## Y2OF4 (R-3m)
ML-r²SCAN results
bulk modulus: 135 GPa

## potassium niobium arsenide (KNbAs₂) (Pca2₁, no. 29)
ML-r²SCAN results
bulk modulus: 27 GPa